Machine-learning estimates, not calculations

surrogate HSE06 run on α-quartz SiO2, nearest-neighbour configuration of S occupying one O site and Se substituting for O (remark: shallow levels aren't counted) finished: charge transition level (+1/0) below the conduction band minimum = 5.62 eV
surrogate HSE06 run on bixbyite In2O3 (Ia-3), Fe on the In site paired with Zn on the In site finished: energy lowering upon pairing, Fe_In(+1) + Zn_In(+1) → Fe_In–Zn_In(+2) = 0.08 eV
surrogate HSE06 run on HfZrO4 (Pc), Ti on the Hf sublattice and Na at a site normally held by Hf on neighbouring sites, an ordered alloy finished: binding energy (positive if they attract) (between neutral defects) = 0.48 eV
ML-estimated HSE06 run on o-HfO2 (Pca21), La_Hf substitution next to a Ni atom at an interstitial site (remark: shallow levels aren't counted) finished: thermodynamic charge transition level (+3/+2) from the valence band = 1.11 eV
estimated HSE06 run on wurtzite ZnO, V_Zn vacancy paired with interstitial manganese finished: binding energy (positive if they attract) (Fermi level at the conduction band's bottom) = 2.87 eV
ML-HSE06 run on WSe2 (P63/mmc), interstitial S atom with charge +2, bulk 2H finished: migration barrier = 1.27 eV
ML-estimated HSE06 run on bixbyite Y2O3, first-neighbour pair formed by the Li interstitial and the H interstitial finished: equilibrium binding energy at mid-gap = -0.19 eV
ML-HSE06 run on CuAu-I ordered InGaAs2, C_i-Mn_i complex, an ordered alloy finished: binding energy for all-neutral constituents = 0.91 eV
ML-r2SCAN run on YF3 (Pnma), Sb migration by the interstitial mechanism, orthorhombic, charge +5 finished: activation energy for migration = 2.48 eV
surrogate HSE06 run on monoclinic ZrO2, N at an interstitial site immediately neighbouring one Si atom in place of a host Zr atom finished: energy released by the reaction Si_Zr(0) + N_i(+1) → Si_Zr–N_i(+1) = 1.43 eV
ML-HSE06 run on cubic BAs, As in place of one B atom paired with F in place of one As atom finished: fixed-charge binding energy for As_B(+1) + F_As(0) → As_B–F_As(+1) = 2.65 eV
ML-estimated r2SCAN run on C, diffusing Sc interstitials with charge +3, diamond-cubic finished: migration barrier = 2.34 eV
estimated HSE06 run on β-Ga2O3, Mo on Ga's site next to Te on O's site finished: binding energy associated with Mo_Ga(+2) + Te_O(0) → Mo_Ga–Te_O(+2) = 0.22 eV
estimated HSE06 run on wurtzite GaN, substitutional C on the N sublattice next to a N_i interstitial finished: binding energy (Fermi level at the valence band's top) = 3.4 eV
ML-predicted r2SCAN run on ZnSe, Mo on interstitial sites, q = +1, zinc-blende finished: migration barrier = 0.66 eV
ML-estimated r2SCAN run on garnet Y3Al5O12, C(i)^+2 finished: kinetic barrier to long-range diffusion = 1.25 eV